Estimated by a model fitted to DFT

{"formula": "cubic YIr₂(110) deposited on cubic ScB₁₂(110)", "xc": "estimated r2SCAN+rVV10", "interfacial work of separation [J/m^2]": 4.98}